Surrogate-model predictions.

We ran ML-r²SCAN on Ti2H3CN7O3 (space group P-1) (remark: without LO-TO splitting) and found that its highest Γ-point phonon frequency is 3606 cm⁻¹. We ran ML-r²SCAN on O4TaTm (space group C2/c) (remark: without LO-TO splitting) and found that its highest Γ-point phonon frequency is 811 cm⁻¹. When Ba2Cs3O6Pu (space group C2/m) is calculated with ML-r2SCAN+U (remark: without LO-TO splitting), the highest Γ-point phonon frequency is 520 cm⁻¹. When NbO(PO4) (space group Cmc21) is calculated with ML-r2SCANh (remark: without LO-TO splitting), the highest Γ-point phonon frequency is 1202 cm⁻¹. When CFO3Sc (space group P-62m) is calculated with ML-r²SCAN (remark: without LO-TO splitting), the highest Γ-point phonon frequency is 1576 cm⁻¹. We ran ML-r2SCAN+U on Mg2NiO4 (space group P4122) (remark: without LO-TO splitting) and found that its highest Γ-point phonon frequency is 688 cm⁻¹. We ran ML-r²SCAN on Li2K(BS3)2 (space group C2/m) (remark: without LO-TO splitting) and found that its highest Γ-point phonon frequency is 868 cm⁻¹. We ran ML-r²SCAN on Ge3O9TiTl2 (space group P6_3/m) (remark: without LO-TO splitting) and found that its highest Γ-point phonon frequency is 919 cm⁻¹. We ran ML-r2SCAN+rVV10 on Ba3Ge3S14Zn5 (space group Pbcm) (remark: without LO-TO splitting) and found that its highest Γ-point phonon frequency is 435 cm⁻¹. We ran ML-r2SCAN+rVV10 on ordered AgAlTe1.5S0.5 (space group C2) (remark: without LO-TO splitting) and found that its highest Γ-point phonon frequency is 402 cm⁻¹. When Ca2MnO3 (space group P-4m2) is calculated with ML-r2SCAN+U (remark: without LO-TO splitting), the highest Γ-point phonon frequency is 501 cm⁻¹. We ran ML-r2SCAN+rVV10 on AgCdAlTe3 (space group Cm) (remark: without LO-TO splitting) and found that its highest Γ-point phonon frequency is 330 cm⁻¹.